Estimated by a model fitted to DFT

orthorhombic BaPdS₂ (110) on cubic lithium oxide (111) was studied in estimated r²SCAN+rVV10, where its work of separation equals 0.46 J/m².